Properties predicted by machine learning for materials that may not exist (not first-principles results)

When amorphous 80MgO·20SiO₂ is calculated with ML-r2SCAN with HSE06's shift (remark: a learned potential made the glass; this method failed a lab check), the estimated Tauc gap energy E_T is 4.87 eV.